| Crystal | Space group | Case | Theory | Remark | Result |
|---|---|---|---|---|---|
| C10H18O4Sn2 | P-1 | - | ML-r2SCAN+rVV10 | - | K0 12.2 GPa |
| scandium (Sc) | I41/amd | Zn as a dilute alloying solute | ML-r2SCAN meta-GGA | - | solution energy relative to the elemental solute -0.47 eV |
| CaHfGe2S6 | R3 | - | ML-r2SCAN meta-GGA | - | estimated band gap 1.83 eV |
| amorphous Hf78Fe22 oxide | - | - | ML-r2SCAN meta-GGA | a learned potential made the glass | static dielectric constant ε0 18.8 |
| La4Ti3Sn3O18 | P21/c | - | ML-r2SCAN+U and PBEsol+U | - | static dielectric constant ε0 35.0 |
| Sb(0001) on LaPO4(010) (monazite structure) | - | - | ML-r2SCAN+rVV10 | this method failed a lab check | interface separation energy 0.26 J m⁻² |
| Be3Ge(2 1 0) surface | P-4m2 | - | ML-r2SCAN+rVV10 | - | surface formation energy 1.08 J m⁻² |
| SrMgCdP2 | P21/m | - | ML-r2SCAN meta-GGA | - | valence-band hole effective mass 0.56 mₑ |